{"formula": "cubic NbC (100) contact on tetragonal AgAlS2 (110)", "xc": "ML-r2SCAN+rVV10 with HSE06 band edges", "remark": "this method failed a lab check", "Schottky barrier Φ_p [eV]": 1.78}